Estimates, from a fitted model

Columns: ML-estimated thermal conductivity k [W m⁻¹ K⁻¹]; ML-estimated Debye temperature θ_D [K]
SrZn(GeO3)2 = 2.82 420
Co₀.₃₉Ni₀.₆₁S₂ = 4.82 430
Ni₄N₆O₁₉ [#143] = 3.72 380
Rb2EuAuF8 = 1.20 200
V₄EuKO₁₂ = 2.46 360
Cd₀.₄Ca₀.₆F₂ = 2.95 400
EuKCl₄ = 1.51 180
AsMnSe₃ = 3.41 190
NdCsAs₄O₁₂ = 2.37 340
AgMgTbAs₂ = 1.83 280
W₂RhKO₈ [#15] = 2.60 290
La₂Br₃N = 1.36 190
Cr₀.₀₉V₀.₉₁O₂ = 2.86 540
CoAs1.2P1.8 = 18.7 520
WCl₄ = 3.70 160
Al₀.₉₁B₀.₀₉N = 14.9 940